Calculated results with some random noise added

[approximate HSE06] alpha-quartz SiO2 [P3221], nearest-neighbour pair of C at a site normally held by O and a vacancy left by a missing O atom (remark: C_O–v_O(-2) has rearranged away from the named sites): binding energy (positive if they attract) (C_O(-2) + v_O(0) → C_O–v_O(-2)) = 1.18 eV